Crystal & Space group & Case & Method & Remark & Result \\
\hline
cubic La2O3 (110) on top of Ta2AlC (0001) & - & - & ML-r²SCAN+rVV10 & this method failed a lab check & interfacial work of separation 1.96 J m-2 \\
a-Si0.46Ta0.37Y0.17O1.476N0.416 & - & - & ML-r²SCAN & a learned potential made the glass & predicted band gap including tail states 2.93 eV \\
(11-20) rhombohedral KBSnP2 surface & R3m, no. 160 & - & ML-r²SCAN+rVV10 & - & ionization potential 3.79 eV \\
cubic Mg12Cd4Se15 & I-43m, no. 217 & - & ML-HSE & - & predicted bandgap 2.51 eV \\
triclinic SrNbWO6 & P-1, no. 2 & - & ML-r²SCAN & - & incompressibility 102 GPa \\
monoclinic BaPd2F8 & C2/m, no. 12 & - & ML-r²SCAN and HSE06 & - & static εr 7.5 \\
AlN (000-1)–PdBi2 interface & - & - & ML-r²SCAN with HSE06 band edges & this method failed a lab check & electron injection barrier 3.45 eV \\
AcSr3 & P63/mmc & - & ML-r²SCAN & - & incompressibility 13.2 GPa \\
CdPr2Lu2O7 & R3m & - & ML-HSE & 4f levels left out & predicted bandgap 4.08 eV \\
cubic La2Ni3Si5 & Im-3m, no. 229 & neutral V_Ni, Ni-rich chemical potentials & ML-r²SCAN & - & defect formation enthalpy ΔHf 1.75 eV \\
InAs/AlxGa1−xSb (x = 0.9375) heterostructure on GaSb(001) & - & - & ML-HSE06 + SOC & this method failed a lab check & conduction-band offset (Al0.9375Ga0.0625Sb minus InAs) 1.40 eV \\
rhombohedral FrRb2Au3P2 & R-3m, no. 166 & - & ML-r²SCAN+rVV10 & - & hole mass 0.70 m_0 \\
orthorhombic CrF5 & Pbcm, no. 57 & - & ML-r²SCAN+U+rVV10 and HSE06 & - & static εr 4.99 \\
Hf2NbMn3 & Amm2 & - & ML-r²SCAN, from the Fermi surface & - & average plasma frequency 1.87 eV \\
Pnma LaRhO3(110) on I4/mmm SnF4(001) & - & - & ML-r²SCAN+rVV10 with HSE06 band edges & - & valence-band offset (LaRhO3 minus SnF4) 4.41 eV \\
IrGa4 & P3121 & (10-11) surface & ML-r²SCAN & - & surface energy per unit area 1.03 J m-2 \\
(110) tetragonal Ti3GaN surface & P4/mbm, no. 127 & - & ML-r²SCAN & - & work function 3.46 eV \\
(001) orthorhombic Y2Se3 surface & Fddd, no. 70 & - & ML-r²SCAN+rVV10 & - & ionization potential 5.49 eV \\
orthorhombic AcNiH5 & Cmcm, no. 63 & - & ML-HSE & - & predicted bandgap 0.33 eV \\
BaCo2O4 & P6322 & - & ML-r²SCAN & - & effective mass of electrons 6.5 m_0 \\
amorphous 65Ta2O5–35Al2O3 (mol%) & - & - & ML-r²SCAN & a learned potential made the glass & predicted band gap including tail states 3.69 eV \\
interface between HfxZr1−xO2 (x = 0.7) and single-layer MoTe2 & - & - & ML-r²SCAN with hybrid band edges & a learned potential made the glass; this method failed a lab check & conduction-band offset (Hf0.7Zr0.3O2 minus MoTe2) 1.60 eV \\
hexagonal Mg3ZrCu2Au4 & P6/mmm, no. 191 & - & ML-r²SCAN & - & predicted bandgap 0.00 eV \\
(2-21) triclinic C11H18CdO10 surface & P-1, no. 2 & from the bulk band edges & ML-HSE & - & ionization potential 6.81 eV \\